## NpFeCaO5 (C2/c, monoclinic)
ML-r2SCAN+U shifted to the HSE06 gap results
direct optical absorption onset E_onset at 1 μm⁻¹: 2.70 eV

## Zr5F3 (P6_3/mcm, hexagonal)
ML-DFT-r2SCAN results
interband part of Im ε(ω) at a photon energy of 1.25 eV: 21.4

## Ga2BaSiSe6 (P1, triclinic)
ML-DFT-r2SCAN results
maximum thickness-mode electromechanical coupling coefficient k_t²: 5.05 %

## Rh2MnSe4 (C2/m, monoclinic)
ML-r2SCAN+rVV10 and r2SCAN results
ν of the strongest IR band: 214 cm^-1

## Ra4NaB3N6 (Im-3m, cubic)
ML-DFT-r2SCAN results
density: 6.56 g/cm3

## BiCaRbCl6 (P312, trigonal)
ML-r2SCAN+rVV10 shifted to the HSE06 gap results
predicted absorption onset relative to the band gap: 0.039 eV

## PtCuNa4 (P4/mmm, tetragonal)
ML-DFT-r2SCAN results
reflectance at a wavelength of 450 nm: 51.6 %

## Co6PdSc2 (P-3m1, trigonal)
ML-DFT-r2SCAN results
DOS at the Fermi level: 0.75 per eV per atom

## MgLi2GeTe4 (I-4, tetragonal)
ML-HSE06+D3 results
predicted direct band gap: 2.12 eV

## Pd7Ni5CuFe6 (P-3m1, trigonal)
ML-DFT-r2SCAN results
interband part of Im ε(ω) at a photon energy of 0.75 eV: 30.9

## TlV4Po4S4 (P3)
ML-DFT-r2SCAN results
electronic density of states at the Fermi level N(E_F): 0.358 per eV per atom

## Mg2Ge2Al (P4/mbm, tetragonal)
ML-DFT-r2SCAN results
dielectric loss factor ε″ at 633 nm wavelength: 26.1